Predictions of a model fitted to DFT for known or invented materials.

Zn4Mg7BaO12 (P3m1) / ML-r²SCAN / bulk modulus 146 GPa
CuNi7 (Fm-3m), copper–nickel anti-site defect pair, charge: 0 / ML-r²SCAN / total energy change on exchanging the positions of two nearby atoms -0.2 eV
Sn5Ru2Sc10 (Fm-3m) / ML-r2SCAN, quasi-harmonic to first order / average linear CTE at 300 K (r2SCAN) 11 10⁻⁶/K
Bi3InSc5Ca14 (P-3m1) / ML-r²SCAN / formation energy per atom -0.3 eV atom⁻¹
ScP on AlP(001) / ML-r²SCAN / interfacial energy 1.1 J m-2
SrAl4O7 (C2/c), B on Sr's site / an ML model of the study of a defect (r2SCAN, against HSE06's band edges, with one trapped carrier's self-interaction removed) (remark: further charges may be stable) / defect formation energy for a midgap Fermi level, minimized over the allowed atomic chemical potentials 2.9 eV
Rb4Mg8ZnTe6Au12 (P41) / ML-r²SCAN / formation energy per atom -0.7 eV atom⁻¹
SnZrTe4 (P2/m) / ML-r²SCAN / intrinsic resistivity at 300 K 102 μΩ-cm